Estimates, from a fitted model

# ML-estimated volume per atom [Å³]; ML-estimated formation energy [eV/atom]
PtThB 17.61, -0.94
Th11Si18S12 20.4, -1.29
Tl2PuF6 18.13, -2.98